Machine-learning estimates, not calculations

Crystal	Functional	Remark	Work of separation [J/m²]
P63/mmc MnSb(10-10) on I-42m Cu2ZnSiTe4(001)	ML-predicted r²SCAN+rVV10	this method failed a lab check: work of separation	0.66
Pnma Ca2Si(001) on Cmc21 K2S3(100)	ML-predicted r²SCAN+rVV10	-	1.22
Pt(001)/Si-terminated Ti3SiC2(0001) interface	ML-predicted r²SCAN+rVV10	this method has passed no lab check, and failed one on pairs that react	5.61
P63/mmc Ti3SiC2(0001) on Pm-3m PrCd(100)	ML-predicted r²SCAN+rVV10	-	3.24
LaPt2(111) on a Ti5Al2C3(0001) substrate	ML-predicted r²SCAN+rVV10	-	3.42
YOF(01-12) on a MgBr2(0001) substrate	ML-predicted r²SCAN+rVV10	-	0.31
R3c LiNbO3(11-20) on C2/m Zn2V2O7(111)	ML-predicted r²SCAN+rVV10	-	1.63
Cu(100) on a Ca2Ta2O7(100) substrate	ML-predicted r²SCAN+rVV10	this method failed a lab check: work of separation	0.76
Sr(10-11) on a SrH2(011) substrate	ML-predicted r²SCAN+rVV10	this method failed a lab check: work of separation	0.72
YN(100) on a LiCl(100) substrate	ML-predicted r²SCAN+rVV10	-	1.01
V3B2(201) on a KLaS2(10-14) substrate	ML-predicted r²SCAN+rVV10	this method failed a lab check: work of separation	1.44
tetragonal BaTiO3(110) on a TiS3(001) substrate	ML-predicted r²SCAN+rVV10	-	0.33